| Formula | Symmetry | System | Functional | Remark | Result |
|---|---|---|---|---|---|
| monolayer phosphorene on TiN(100) | - | - | ML-r2SCAN+rVV10 with HSE06 band edges | this method failed a lab check | Schottky barrier height for electrons 0.11 eV |
| Rh | P63/mmc | dilute Fe solute | ML-DFT (r2SCAN) | - | solution energy relative to the elemental solute -0.44 eV |
| rhombohedral TiTa$_3$C$_2$Te$_2$ | R$\bar{3}$m | - | ML-DFT (r2SCAN) | - | r2SCAN plasma frequency 4.13 eV |
| melt-quenched amorphous Hf$_{0.35}$Al$_{0.32}$La$_{0.33}$O$_{1.675}$ | - | - | ML-r2SCAN with HSE06's shift | a learned potential made the glass; this method failed a lab check | predicted Tauc band gap 5.66 eV |